Output of a DFT surrogate for possibly hypothetical materials:

hexagonal NbSi₂(0001)/trigonal CaMg₂N₂(0001)
functional: ML-r2SCAN+rVV10 with HSE06 band edges
remark: this method failed a lab check
ΦBn: 1.7 eV

orthorhombic CrB(010)/tetragonal SnO₂(110), coincidence cell 3
functional: ML-r2SCAN+rVV10 with HSE06 band edges
remark: this method failed a lab check
ΦBn: -0.2 eV

rhombohedral PtCoO₂(11-20)/tetragonal CaO₂(001)
functional: ML-r2SCAN+rVV10 with HSE06 band edges
remark: this method failed a lab check
ΦBn: 3.4 eV

hexagonal WC(10-11)/tetragonal MnO₂(100)
functional: ML-r2SCAN+rVV10 with HSE06 band edges
remark: this method failed a lab check
ΦBn: 0.2 eV

cubic CoSi₂(110)/trigonal Ge₂As₂Te₅(0001)
functional: ML-r2SCAN+rVV10 with HSE06 band edges
remark: this method failed a lab check
ΦBn: 0.2 eV

Fm-3m Pt(111) on Pa-3 ZnSe2(100)
functional: ML-r2SCAN+rVV10 with HSE06 band edges
remark: this method failed a lab check
ΦBn: 1.5 eV

cubic Ag(110)/tetragonal SnO₂(110)
functional: ML-r2SCAN+rVV10 with HSE06 band edges
remark: this method failed a lab check
ΦBn: -0.2 eV

I4/m Nb5Se4(110) on Fm-3m KF(100), fit 2
functional: ML-r2SCAN+rVV10 with HSE06 band edges
remark: this method failed a lab check
ΦBn: 2.7 eV

orthorhombic Y₄C₅(100)/rhombohedral Sr₂NBr(10-11), coincidence cell 2
functional: ML-r2SCAN+rVV10 with HSE06 band edges
remark: this method failed a lab check
ΦBn: 1.0 eV

orthorhombic ZrSi₂(010)/rhombohedral Fe₂O₃(0001)
functional: ML-r2SCAN+rVV10 with HSE06 band edges
remark: this method failed a lab check
ΦBn: 1.0 eV

P6/mmm YCo5(0001) on Fm-3m NaI(100)
functional: ML-r2SCAN+rVV10 with HSE06 band edges
remark: this method failed a lab check
ΦBn: 1.3 eV

tetragonal MnIr(112)/cubic GaN(110)
functional: ML-r2SCAN+rVV10 with HSE06 band edges
remark: this method failed a lab check
ΦBn: 1.2 eV